ML-DD-RSH-CAM gives substitutional carbon on the oxygen site (C<sub>O</sub>) in trigonal BaPdTeO<sub>6</sub> in P312 (remark: further charges may be stable) a (+1/0) charge transition level above the VBM of 2.47 eV.

ML-DD-RSH-CAM gives Cl on S's site in NaLaS2 in C2/m (remark: further charges may be stable) a (+1/0) charge transition level above the VBM of 3.64 eV.

ML-r2SCAN with HSE06 band edges gives substitutional niobium on the hafnium site (Nb<sub>Hf</sub>) in orthorhombic BaHf<sub>2</sub>O<sub>5</sub> in Cmcm (remark: further charges may be stable) a (+1/0) charge transition level above the VBM of 3.97 eV.

ML-DFT-HSE06 gives O vacancy in SiMo2S5O in P-1 (remark: further charges may be stable) a (+1/0) charge transition level above the VBM of 0.39 eV.

ML-DFT-HSE06 predicts that substitutional fluorine on the tellurium site (F<sub>Te</sub>) in marcasite-type osmium ditelluride (remark: further charges may be stable) has a (+1/0) charge transition level above the VBM of 0.23 eV.

ML-DFT-HSE06 predicts that substitutional yttrium on the barium site (Y<sub>Ba</sub>) in tetragonal Ba<sub>2</sub>CaWO<sub>6</sub> (barium calcium tungsten oxide) in I4/m (remark: further charges may be stable) has a (+1/0) charge transition level above the VBM of 3.86 eV.

ML-r2SCAN with HSE06 band edges predicts that a cesium self-interstitial (Cs<sub>i</sub>) in orthorhombic CsNbB<sub>2</sub>O<sub>6</sub> in Pmn2<sub>1</sub> (remark: further charges may be stable) has a (+1/0) charge transition level above the VBM of 4.13 eV.

ML-DFT-HSE06 predicts that substitutional fluorine on the oxygen site (F<sub>O</sub>) in tetragonal KLiO in P4/nmm (remark: further charges may be stable) has a (+1/0) charge transition level above the VBM of 4.62 eV.

ML-DFT-HSE06 predicts that substitutional nickel on the copper site (Ni<sub>Cu</sub>) in tetragonal Li<sub>2</sub>Cu<sub>2</sub>TiS<sub>4</sub> in I-42m (remark: further charges may be stable) has a (+1/0) charge transition level above the VBM of 0.59 eV.

ML-DFT-HSE06 gives substitutional oxygen on the fluorine site (O<sub>F</sub>) in hexagonal YF<sub>3</sub> (yttrium(III) fluoride) in P6<sub>3</sub>/m (remark: further charges may be stable) a (+1/0) charge transition level above the VBM of 2.12 eV.

ML-r2SCAN with HSE06 band edges gives substitutional copper (Cu<sub>Ge</sub>) in cubic Ge (germanium) in Fd-3m (remark: further charges may be stable) a (+1/0) charge transition level above the VBM of 0.01 eV.

ML-DFT-HSE06 gives a vacant calcium site (Va<sub>Ca</sub>) in monoclinic SrCa<sub>3</sub>Hf<sub>4</sub>O<sub>12</sub> in Pm (remark: further charges may be stable) a (+1/0) charge transition level above the VBM of 0.88 eV.

ML-DFT-HSE06 predicts that substitutional magnesium on the indium site (Mg<sub>In</sub>) in hexagonal InN (indium mononitride) in P6<sub>3</sub>mc (remark: further charges may be stable) has a (+1/0) charge transition level above the VBM of 0.01 eV.

ML-DFT-HSE06 gives a vacant gallium site (Va<sub>Ga</sub>) in monoclinic BaLaGa<sub>3</sub>O<sub>7</sub> in C2/c (remark: further charges may be stable) a (+1/0) charge transition level above the VBM of 1.84 eV.

ML-r2SCAN with HSE06 band edges gives N vacancy in InScN2 in Pmc21 (remark: further charges may be stable) a (+1/0) charge transition level above the VBM of 2.29 eV.

ML-r2SCAN+rVV10 with HSE06 band edges predicts that substitutional silicon on the gallium site (Si<sub>Ga</sub>) in rhombohedral Ga<sub>4</sub>AlSb<sub>5</sub> in R3m (remark: further charges may be stable) has a (+1/0) charge transition level above the VBM of 0.96 eV.